Output of a DFT surrogate for real and hypothetical materials (not simulated directly)

crystal & space group & system & functional & result \\
\hline
Hf3Mg2Ag3 & Immm & - & ML-r²SCAN & imaginary dielectric function ε2 (interband only) at 1 eV 36.4 \\
Ho3MgAg2H18Ru3 & P-6 & - & ML-r²SCAN & cohesive energy of the solid 3.38 eV/atom \\
Eu4Sc3Si5Mo3 & Cmmm & - & ML-r²SCAN & imaginary dielectric function ε2 (interband only) at 0.75 eV 31.8 \\
Ti2Re & P42/mnm & - & ML-r²SCAN & absolute spin polarisation at the Fermi level 1.9 % \\
RbSr2BiRuO10 & P-1 & - & ML-r²SCAN & tensile modulus 62 GPa \\
CaCu28Ni3S8O24 & Cm & - & ML-r2SCAN+U & logarithmic volume derivative of the magnetic moment 0.27 \\
C8H11ClCoN3O5P & C2/m & - & ML-r2SCAN+rVV10 & vibrational free energy at 100 K 193.0 meV per atom \\
ZrMoP2 & R-3m & - & ML-r²SCAN & mean ε2 over 800–2500 nm (interband only, no Drude term) 37.0 \\
TaO2F (tantalum dioxide fluoride) & R32 & - & ML-r2SCAN shifted to the HSE06 gap & index of refraction along c at a wavelength of 589 nm 1.99 \\
Ho6Nb2CuHg3Rh9 & P4/mmm & - & ML-r²SCAN & lowest free-carrier plasma energy 2.18 eV \\
Sc7Si3C2 & Cmmm & - & ML-r²SCAN & vt 4.64 km/s \\
Rb2YHf2InS8 & I-4m2 & at 300 K & ML-r²SCAN & heat capacity at constant volume (Cv) 1.43 MJ/(m³ K) \\